Estimates from a network trained on simulations (not calculations)

* glassy Al₂O₃-MgO-SiO₂ (molar ratio 36.1:35.4:28.6): ML-r2SCAN meta-GGA (remark: a learned potential made the glass) static dielectric constant 7.7
* 1L α-In₂Se₃ (tetrahedral In down)/Cu (100): ML-r2SCAN+rVV10 unrelaxed work of separation 0.85 J/m²